Machine-learning estimates for real and hypothetical materials (not first-principles results):

formula; theory; remark; E [GPa]
amorphous Hf84B16 oxynitride with 14% N; ML-r2SCAN+rVV10; a learned potential made the glass; 145